Estimates for ideal, clean interfaces

At the estimated r²SCAN+rVV10 level, CsCl-type SmRh(110) on top of cubic YZn(111) shows a work of separation of 2.6 J/m². At the estimated r²SCAN+rVV10 level, cubic V3Sn(100) on top of δ-NbN(100) shows a work of separation of 3.1 J/m². According to estimated r²SCAN+rVV10, R-3m KHoS2(10-14) on P-4m2 AlGaAs2(100) [zincblende (110)] has a work of separation of 0.7 J/m². At the estimated r²SCAN+rVV10 level, orthorhombic perovskite NaMgF3(010) on top of tetragonal Si3Ge(110) [diamond structure (100)] shows a work of separation of 0.7 J/m². At the estimated r²SCAN+rVV10 level, fcc Au(111) on top of cubic YZn(110) shows a work of separation of 3 J/m². According to estimated r²SCAN+rVV10, tetragonal WSi2(101) on top of fcc Cu(110) has a work of separation of 3.2 J/m². At the estimated r²SCAN+rVV10 level, rhombohedral PdCoO2(01-15) on top of SiO2(001) (P41212) (remark: this method failed a lab check: work of separation) shows a work of separation of 2 J/m². At the estimated r²SCAN+rVV10 level, orthorhombic GeSe(100) on top of orthorhombic BeSiN2(010) shows a work of separation of 0.7 J/m². At the estimated r²SCAN+rVV10 level, orthorhombic Pd2B(101) on top of tetragonal Zr3GeO8(101) (remark: this method failed a lab check: work of separation) shows a work of separation of 1.7 J/m². At the estimated r²SCAN+rVV10 level, L12 ScRh3(110) on top of fcc Pt(111) shows a work of separation of 4.1 J/m². According to estimated r²SCAN+rVV10, cubic TbHg(111) on top of hexagonal Nb2GaC(0001) has a work of separation of 3.2 J/m². According to estimated r²SCAN+rVV10, P42/mnm CrO2(110) on R-3m KTbS2(10-14) (remark: this method failed a lab check: work of separation) has a work of separation of 0.9 J/m². At the estimated r²SCAN+rVV10 level, WC-type MoP(10-11) on top of rhombohedral NdAlO3(10-14) (remark: this method failed a lab check: work of separation) shows a work of separation of 1.5 J/m². At the estimated r²SCAN+rVV10 level, monoclinic Ta2Te3(20-1) on top of cubic LaRh2(111) shows a work of separation of 1.5 J/m². According to estimated r²SCAN+rVV10, cubic GaSb(111)B on top of hexagonal Na3P(0001) has a work of separation of 1.1 J/m². At the estimated r²SCAN+rVV10 level, hexagonal InGaO3(0001) on top of chalcopyrite AgAlTe2(103) shows a work of separation of 1.3 J/m².